Wherever a method is named below, the value is a machine-learned estimate of what it would give, not a calculation or measurement. Some random noise has been added.

The ML-HSE06 hybrid DFT data give the trap binding energy (last interstitial only, all species neutral, positive if trapped) for the Co_i defect added to the Ga4V cluster in Si as 1.48 eV.
For the work of separation (relaxed, with the impurity staying on whichever surface gives the lower energy) for an interface holding boron at a coverage of 1/2 ML between Pb(001) and Mo2C(111) (ζ-Fe2N structure) (remark: this method has passed no lab check, and failed one on pairs that react), the ML-r2SCAN+rVV10 value is 1.9 J m⁻².
System: an extra molybdenum atom between lattice sites attached to the S3V complex in diamond cubic Si (Fd-3m); functional: ML-HSE06 hybrid DFT; attachment energy (one extra neutral interstitial joining a neutral cluster, positive if bound): about 1.66 eV.
Q: What is the ML-r2SCAN+rVV10 relaxed separation energy per unit area for Ag(001) on Ti2N(101) (anti-rutile structure) with 6.4e14 carbon atoms per square centimetre where the two meet (remark: this method has passed no lab check, and failed one on pairs that react)? A: 1.9 J m⁻².
Within ML-HSE06 hybrid DFT, the pair binding energy for neutral pair from neutral constituents (> 0 is attractive) for the (Re_Si–Br_Si) defect complex in zinc blende SiGe (F-43m, an ordered alloy) comes to about 2.1 eV.
Using ML-HSE06 hybrid DFT, we find that the complex binding energy for neutral pair from neutral constituents (positive means attraction) for substitutional magnesium on the silicon site complexed with fluorine at an interstitial site in zinc-blende Si0.5Ge0.5 (F-43m, chemically ordered alloy) is about 1.5 eV.
ML-HSE06 hybrid DFT | the manganese-titanium pair (Mn_i–Ti_i) in 2H-tungsten disulfide | binding energy E_b (neutral defects, isolated defects minus complex) | 1.87 eV
When Sb(0001) on AlN(11-20) (wurtzite structure) with 3/4 ML of chlorine trapped beneath the film (remark: not checked against measurements) is treated with ML-r2SCAN meta-GGA, the work of adhesion (energy per area to part the interface into relaxed surfaces, leaving the impurity where the energy is lower) is 0.4 J m⁻².
If you need the association energy (energy cost of separating the pair) for neutral pair from neutral constituents for a Fe–Pd defect pair (Fe_Cu–Pd_Cu) in Cu2O (Pn-3m), ML-HSE06 hybrid DFT gives 1.47 eV.
This section concerns the Pt(001)/GaPO4(01-12) (berlinite structure) junction incorporating 13.4 hydrogen atoms per square nanometre (remark: this method failed a lab check: a work of adhesion's change between two substrates), whose work of separation in ML-r2SCAN+rVV10 is 0.78 J m⁻².
